{"formula": "Hf4Mn3Ni", "sg": "#47", "xc": "ML-r2SCAN meta-GGA", "reflectivity (550 nm) [%]": 48.2}
{"formula": "Ti3Si2O2F", "sg": "#38", "xc": "ML-r2SCAN meta-GGA", "reflectivity (550 nm) [%]": 47.8}
{"formula": "Y11ZrSi10Sn7", "sg": "Pmn21", "xc": "ML-r2SCAN meta-GGA", "reflectivity (550 nm) [%]": 49.7}
{"formula": "Mn6Al5Sn", "sg": "#139", "xc": "ML-r2SCAN meta-GGA", "reflectivity (550 nm) [%]": 50.9}
{"formula": "LiO2", "sg": "Immm", "xc": "ML-r2SCAN meta-GGA", "reflectivity (550 nm) [%]": 31.5}
{"formula": "BiTm2", "sg": "#129", "xc": "ML-r2SCAN meta-GGA", "reflectivity (550 nm) [%]": 40.1}
{"formula": "TaHfMn4", "sg": "#216", "xc": "ML-r2SCAN meta-GGA", "reflectivity (550 nm) [%]": 57.5}
{"formula": "Sb4Rh4Al", "sg": "#139", "xc": "ML-r2SCAN meta-GGA", "reflectivity (550 nm) [%]": 52.8}
{"formula": "TaAsSe", "sg": "R3m", "xc": "ML-r2SCAN+rVV10", "reflectivity (550 nm) [%]": 36.7}
{"formula": "LaCoRuAs2", "sg": "#119", "xc": "ML-r2SCAN meta-GGA", "reflectivity (550 nm) [%]": 46.3}
{"formula": "Cu6O13", "sg": "#12", "xc": "ML-r2SCAN meta-GGA", "reflectivity (550 nm) [%]": 37.6}
{"formula": "HfCrRh2", "sg": "P4/mmm", "xc": "ML-r2SCAN meta-GGA", "reflectivity (550 nm) [%]": 51.5}
{"formula": "MgCoFe6", "sg": "#123", "xc": "ML-r2SCAN meta-GGA", "reflectivity (550 nm) [%]": 55.8}
{"formula": "Zr3PN", "sg": "#63", "xc": "ML-r2SCAN meta-GGA", "reflectivity (550 nm) [%]": 53.3}
{"formula": "ScPt2Cu", "sg": "#59", "xc": "ML-r2SCAN meta-GGA", "reflectivity (550 nm) [%]": 54.8}
{"formula": "Ag4Ga3", "sg": "I4/mmm", "xc": "ML-r2SCAN meta-GGA", "reflectivity (550 nm) [%]": 76.2}